compound	symmetry	functional	remark	predicted band gap [eV]
Rh(SH)2F	P21/m	ML-r2SCAN+rVV10	-	1.30
Ba3Cl8In	R3m	ML-DFT (r2SCAN)	-	0.72
Mo2LaYO5	R-3c	ML-r2SCAN+U	-	2.18
TiDyO3F	C2/m	ML-r2SCAN+rVV10	4f levels left out	3.96
AgFe2As2O10H2	Cc	ML-r2SCAN+U	-	1.13
NbGeN3	C2/m	ML-DFT (r2SCAN)	-	1.09
CaSc4Si4	P-4m2	ML-DFT (r2SCAN)	-	0.00
K3As2I6Br3	P-3m1	ML-r2SCAN+rVV10	-	1.50